Output of a DFT surrogate (not first-principles results).

| Formula | Symmetry | Case | Functional | Remark | Transition level ε(-/0) measured from the VBM [eV] |
|---|---|---|---|---|---|
| monoclinic barium manganese aluminum nitride (Ba2MnAlN3) | C2/c, monoclinic | Ba_N | ML-r2SCAN with HSE06 band edges | further charges may be stable | 1.45 |